Estimates, from a fitted model

Each compound, then its ML-estimated bulk modulus [GPa]
ZrNi2Sn2: 130
Ba3TeClF3: 42
Ca2CoMnO6 (P2_1/c): 160
ZrFe0.4Mn1.6: 140
LaNi2Pb2: 79
Ho6MnTe2 (P-62m): 59
Ba12Rh14O33: 110
titanium orthosilicate: 170